Estimated by a model fitted to DFT

## NiB(110)/ScS(100) interface
ML-estimated r2SCAN+rVV10 results
work of separation W_sep: 2.11 J/m²